Estimates, from a fitted model

# ML-estimated band gap [electron volts]; ML-estimated Debye temperature [K]
LiNb₃(SbO₃)₄, 2.87 351
NiZr2(SN)2, 1.13 382
GaSb₀.₉Bi₀.₁, 0.44 257
Cs₃AsS₄ (cesium tetrathioarsenate), 3.04 135
MgH₀.₁Cl₁.₉, 7.49 286
TiAgSe2, 0.44 207
Ca₃Si₀.₇₅Ge₀.₂₅O, 0.83 453
CoBi₀.₉₈Si₀.₀₂Te, 0.04 235
K₆Ta₀.₃Nb₃.₇S₂₅, 1.96 220
CeSBr₀.₀₅Cl₀.₉₅, 2.47 272
Cs₉Ba₂Sb₅S₁₇, 2.56 146
Nb₂PtSe₂S₄, 0.78 239
CuAl(PS3)2, 2.89 269
CsPbBr2.84Cl0.16 [Pnma], 2.38 120
Cs₃Rh₁.₉Bi₀.₁Br₉, 1.61 115
Cs8TiNi2Cl16, 2.66 155